Estimated by a model fitted to DFT

At the surrogate r2SCAN level, H_C bound to a nearest-neighbour C vacancy in charge state +1 in SiC (4H) shows a diffusion barrier of 2.76 eV.
At the ML-predicted HSE06 level, the -2 state of Mo_Zr–V_Zr pair in monoclinic ZrO2 shows a migration barrier of 3.26 eV.
At the ML-estimated HSE06 level, the +1 state of Au on interstitial sites in BAs (F-43m) (zinc-blende) shows an activation energy for migration of 1.09 eV.
At the surrogate HSE06 level, Ge_int, q = +2 in zinc-blende GaSb shows a hopping barrier for long-range diffusion of 1.21 eV.
According to ML-predicted r2SCAN, I atom at an interstitial site, q = +1 in ZnTe (F-43m) (zinc-blende) has a migration barrier of 0.76 eV.